Properties predicted by machine learning (not simulated directly).

We ran ML-r2SCAN+U+rVV10 on trigonal Cl6 Ta1 V1 (P-31m) and found that its average electron effective mass is 4.9 mₑ.
When tetragonal Ga4 In16 O18 Se3 (P4/nmm) is calculated with ML-r2SCAN, the average electron effective mass is 0.259 mₑ.